| Formula | Symmetry | Case | Theory | E_vac − E_VBM [eV] |
|---|---|---|---|---|
| B2MoO6 | P42/mnm, tetragonal | (1 1 0) slab | ML-r²SCAN | 7.76 |
| SnSe2 | Pnma, orthorhombic | (1 0 1) slab | ML-r²SCAN | 5.87 |